ML estimates for materials that may not exist:

We ran ML-HSE06 + spin-orbit coupling on the GaAs1−xSbx (x = 0.5)/InxGa1−xAs (x = 0.25) heterojunction (substrate: GaSb(001)) (remark: this method failed a lab check) and found that its electron barrier from the first layer into the second is -0.33 eV.

When the Si1−xGex (x = 0.90625)/MgS1−xSex (x = 0.3125) heterojunction (substrate: Si0.75Ge0.25(001)) is calculated with ML-HSE06 + spin-orbit coupling (remark: this method failed a lab check), the electron barrier from the first layer into the second is 0.25 eV.

When the Al0.3125Ga0.6875As0.5625P0.4375/Al0.125Ga0.875As0.875P0.125 heterojunction (substrate: GaAs(001)) is calculated with ML-HSE06 + spin-orbit coupling (remark: this method failed a lab check), the electron barrier from the first layer into the second is -0.10 eV.

We ran ML-HSE06 + spin-orbit coupling on the Al0.3125Ga0.6875As0.125Sb0.875/Al0.5625Ga0.4375As0.5Sb0.5 heterojunction (substrate: InAs(110)) (remark: this method failed a lab check) and found that its electron barrier from the first layer into the second is -0.17 eV.

We ran ML-HSE06 + spin-orbit coupling on the Si1−xGex (x = 0.9375)/Si1−xGex (x = 0.3125) heterojunction (substrate: Si(110)) (remark: this method failed a lab check) and found that its electron barrier from the first layer into the second is -0.08 eV.

When the In0.5625Al0.4375As0.625P0.375/GaAs1−xSbx (x = 0.5625) heterojunction (substrate: Ge(110)) is calculated with ML-HSE06 + spin-orbit coupling (remark: this method failed a lab check), the electron barrier from the first layer into the second is -0.02 eV.

When In0.375Ga0.625As0.375P0.625/GaAs0.5625P0.4375 on InP(001) is calculated with ML-HSE06 + spin-orbit coupling (remark: this method failed a lab check), the electron barrier from the first layer into the second is 0.12 eV.

When the CdS1−xTex (x = 0.75)/CdS1−xTex (x = 0.875) heterojunction (substrate: Zn0.375Cd0.625Te(001)) is calculated with ML-HSE06 + spin-orbit coupling (remark: this method failed a lab check), the electron barrier from the first layer into the second is 0.11 eV.

We ran ML-HSE06 + spin-orbit coupling on the Al0.9375Ga0.0625P0.25Sb0.75/InAs1−xPx (x = 0.5625) heterojunction (substrate: In0.375Al0.625As(001)) (remark: this method failed a lab check) and found that its electron barrier from the first layer into the second is -0.67 eV.

When the InxGa1−xAs (x = 0.625)/In0.375Ga0.625As0.5625Sb0.4375 heterojunction (substrate: In0.375Al0.625As(001)) is calculated with ML-HSE06 + spin-orbit coupling (remark: this method failed a lab check), the electron barrier from the first layer into the second is 0.36 eV.

We ran ML-HSE06 + spin-orbit coupling on Hg0.125Cd0.875Se/Hg0.125Cd0.875S0.0625Se0.875Te0.0625 on InP(001) (remark: this method failed a lab check) and found that its electron barrier from the first layer into the second is 0.03 eV.

When the GaAs1−xPx (x = 0.6875)/Zn0.25Mg0.75S0.6875Se0.3125 heterojunction (substrate: Al0.625Ga0.375As(001)) is calculated with ML-HSE06 + spin-orbit coupling (remark: this method failed a lab check), the electron barrier from the first layer into the second is 0.17 eV.

When the Si1−xGex (x = 0.9375)/Si heterojunction (substrate: Si0.75Ge0.25(001)) is calculated with ML-HSE06 + spin-orbit coupling (remark: this method failed a lab check), the electron barrier from the first layer into the second is -0.52 eV.

When the InxGa1−xAs (x = 0.375)/AlxGa1−xAs (x = 0.25) heterojunction (substrate: GaAs(001)) is calculated with ML-HSE06 + spin-orbit coupling (remark: this method failed a lab check), the electron barrier from the first layer into the second is 0.52 eV.

When the Si1−xGex (x = 0.84375)/Si1−xGex (x = 0.125) heterojunction (substrate: Si0.25Ge0.75(110)) is calculated with ML-HSE06 + spin-orbit coupling (remark: this method failed a lab check), the electron barrier from the first layer into the second is -0.41 eV.

When the In0.25Al0.75As0.375Sb0.625/In0.5Al0.1875Ga0.3125As heterojunction (substrate: InP(001)) is calculated with ML-HSE06 + spin-orbit coupling (remark: this method failed a lab check), the electron barrier from the first layer into the second is -0.79 eV.

We ran ML-HSE06 + spin-orbit coupling on the In0.8125Al0.1875As0.75P0.25/GaSb heterojunction (substrate: InP(001)) (remark: this method failed a lab check) and found that its electron barrier from the first layer into the second is 0.67 eV.

We ran ML-HSE06 + spin-orbit coupling on the GaAs1−xPx (x = 0.75)/Al0.625Ga0.375As0.875P0.125 heterojunction (substrate: AlAs0.375P0.625(001)) (remark: this method failed a lab check) and found that its electron barrier from the first layer into the second is -0.17 eV.

When the AlxGa1−xSb (x = 0.125)/In0.375Al0.25Ga0.375As heterojunction (substrate: GaSb(001)) is calculated with ML-HSE06 + spin-orbit coupling (remark: this method failed a lab check), the electron barrier from the first layer into the second is -0.64 eV.

When the InxGa1−xSb (x = 0.4375)/In0.0625Al0.1875Ga0.75Sb heterojunction (substrate: In0.375Al0.625Sb(001)) is calculated with ML-HSE06 + spin-orbit coupling (remark: this method failed a lab check), the electron barrier from the first layer into the second is 0.19 eV.

We ran ML-HSE06 + spin-orbit coupling on Zn0.5Mg0.5Se/Sn on Ge(110) (remark: this method failed a lab check) and found that its electron barrier from the first layer into the second is -0.34 eV.

When the InAs1−xPx (x = 0.375)/InAs1−xPx (x = 0.875) heterojunction (substrate: GaAs(001)) is calculated with ML-HSE06 + spin-orbit coupling (remark: this method failed a lab check), the electron barrier from the first layer into the second is 0.24 eV.

When the In0.5Al0.5As0.5P0.5/ZnTe heterojunction (substrate: InAs(001)) is calculated with ML-HSE06 + spin-orbit coupling (remark: this method failed a lab check), the electron barrier from the first layer into the second is 0.73 eV.

We ran ML-HSE06 + spin-orbit coupling on Zn0.25Cd0.75Se/ZnSe on MgSe(001) (remark: this method failed a lab check) and found that its electron barrier from the first layer into the second is 0.56 eV.